Estimates, from a fitted model

ML-estimated bulk modulus B [gigapascals]
Ni<sub>2</sub>AsC<sub>4</sub>: 130
GeCO<sub>3</sub>: 14
Ga0.1P0.9: 34
Ba<sub>2.99</sub>Y<sub>0.01</sub>Pd<sub>1.5</sub>Bi<sub>0.5</sub>: 25
Zn<sub>0.23</sub>Be<sub>0.77</sub>Te (F-43m, no. 216): 61
PrRuC2: 170
CrBCe: 100
Rb<sub>3</sub>Al<sub>7</sub>Si<sub>5</sub>O<sub>22</sub>: 62
La<sub>2</sub>N<sub>3</sub>: 100
Sc<sub>2</sub>CdO<sub>4</sub>: 170
Mn<sub>3</sub>In<sub>2</sub>(SiO<sub>4</sub>)<sub>3</sub>: 160
Cd3N (P6322): 71
Ti<sub>3</sub>Co<sub>3</sub>N: 230
Pr<sub>2</sub>Pt<sub>2</sub>O<sub>7</sub>: 190
TeS: 17
CsK<sub>3</sub>GeN<sub>4</sub>O<sub>10</sub>: 23